Machine-learning estimates:

| Crystal | Space group | Case | Method | Remark | Result |
|---|---|---|---|---|---|
| a-Y0.45Te0.4Ta0.15O1.02N0.55 | - | - | ML-DFT (r2SCAN) | a learned potential made the glass | formation energy -2.07 eV/atom |
| Ga3Al21Li8Te16As16 | P-1 | - | ML-hybrid DFT (HSE06) | without LO-TO splitting | highest zone-center phonon frequency 421 cm⁻¹ |
| SnPdIrMg2 | Pm | - | ML-DFT (r2SCAN) | - | shear modulus 40.6 GPa |
| dihafnium silicide contact to AlGaN2(0001) | - | - | ML-r2SCAN with HSE06 band edges | this method failed a lab check | electron barrier 0.78 eV |
| hafnium dihydride contact to 3C-SiC(100) | - | - | ML-r2SCAN with HSE06 band edges | this method failed a lab check | electron barrier 0.42 eV |
| amorphous Si64La31Al5 oxide | - | - | an ML model of a learned potential | - | density 3.63 g/cm³ |
| TiNi3 contact to InAlAs2(001) | - | - | ML-DFT (r2SCAN) | - | interface energy 1.15 J/m² |
| CoN2 | P2_1/c | - | ML-GW (G0W0@HSE06) | - | estimated band gap 0.70 eV |
| InBiNa2S4 | C2/m | - | ML-DFT (r2SCAN) | - | static dielectric constant 35.3 |
| Ga5N6 | P63/mcm | (11-23) surface | ML-DFT (PBEsol) | - | surface energy 1.11 J/m² |
| Ge6Te3As12Ir8S3 | Pm | (13-1) surface plane | ML-DFT (r2SCAN) | - | ionization potential 5.13 eV |
| Al0.75Ga0.25As0.75Sb0.25/magnesium sulfide heterojunction, strained to AlP (001) | - | - | ML-HSE06 + SOC | this method failed a lab check | hole barrier from the first layer into the second 2.54 eV |
| TaGaCaO5 | C2/c | - | ML-r2SCAN+rVV10 | - | mean electron effective mass 0.90 electron masses |
| SrNiF6(10-10) (R-3m)/barium aluminate (0001) (P6_322) heterointerface | - | - | ML-r2SCAN+rVV10 with HSE06 band edges | - | valence offset (film less substrate) -2.54 eV |
| a-ZrO2-Nb2O5 (molar ratio 67.5:32.5) | - | - | ML-DFT (r2SCAN) | a learned potential made the glass | static dielectric constant 23.4 |
| Pb2Te3O8 | C2/c | - | ML-hybrid DFT (HSE06) | - | estimated band gap 4.12 eV |